ML estimates for known or invented materials (not first-principles results):

Compound & Functional & Remark & Young's modulus E [GPa] \\
\hline
amorphous Si34Ta49Se17 & ML-r2SCAN+rVV10 & a learned potential made the glass & 139 \\
amorphous Y–Ge–Te (15 at.% Y, 25 at.% Ge and 60 at.% Te) & ML-r2SCAN+rVV10 & a learned potential made the glass & 27 \\
amorphous SiBZnOx (Si:B:Zn = 74:14:12) & ML-r2SCAN+rVV10 & a learned potential made the glass & 55 \\
amorphous Ta–Al–Ge–Se (40 at.% Ta, 6 at.% Al, 9 at.% Ge and 45 at.% Se) & ML-r2SCAN+rVV10 & a learned potential made the glass & 71 \\
amorphous Al-Si-O-N (cation ratio Al:Si = 66:34, N/(N+O) = 0.12) & ML-r2SCAN+rVV10 & a learned potential made the glass & 137 \\
amorphous Ge–Si–B (33 at.% Ge, 19 at.% Si and 48 at.% B) & ML-r2SCAN & a learned potential made the glass; the modulus is about 15% above a fully relaxed glass's & 120 \\
amorphous Ti48Bi52 & ML-r2SCAN+rVV10 & a learned potential made the glass & 49 \\
amorphous TaBOx (Ta:B = 61:39) & ML-r2SCAN+rVV10 & a learned potential made the glass & 74 \\
amorphous La–Sb–Se (41 at.% La, 37 at.% Sb and 22 at.% Se) & ML-r2SCAN+rVV10 & a learned potential made the glass & 47 \\
amorphous Si63Ba19Nb18 oxide & ML-r2SCAN+rVV10 & a learned potential made the glass & 55 \\
amorphous Nb33Te54Se13 & ML-r2SCAN+rVV10 & a learned potential made the glass & 33 \\
amorphous Ta–Sb–Te–Se (19 at.% Ta, 7 at.% Sb, 12 at.% Te and 62 at.% Se) & ML-r2SCAN+rVV10 & a learned potential made the glass & 26 \\
amorphous Sb–Te–Se (31 at.% Sb, 24 at.% Te and 45 at.% Se) & ML-r2SCAN+rVV10 & a learned potential made the glass & 20 \\
amorphous La41Sc30Ta29 oxynitride with 50% N & ML-r2SCAN+rVV10 & a learned potential made the glass & 103 \\
amorphous Si54Al46 oxynitride with 33% N & ML-r2SCAN+rVV10 & a learned potential made the glass & 155 \\
amorphous Si-Y-O-N (cation ratio Si:Y = 98:2, N/(N+O) = 0.62) & ML-r2SCAN+rVV10 & a learned potential made the glass & 189 \\